# Learned estimates of DFT results for real and hypothetical materials

formula, theory, remark, electron barrier height [eV]
Fm-3m Pt(111) on Pna21 MgSiN2(010), ML-r²SCAN+rVV10 with HSE06 band edges, this method failed a lab check, 3.39
cubic HfN(100)/monoclinic Ga2O3(100) interface, ML-r²SCAN+rVV10 with HSE06 band edges, this method failed a lab check, -0.21
"Pm-3n V3Sb(111) on F-43m AlSb(110), fit 2", ML-r²SCAN+rVV10 with HSE06 band edges, this method failed a lab check, 0.92
cubic TbMg(100)/hexagonal CuI(0001)A interface, ML-r²SCAN+rVV10 with HSE06 band edges, this method failed a lab check; 4f levels left out, 1.18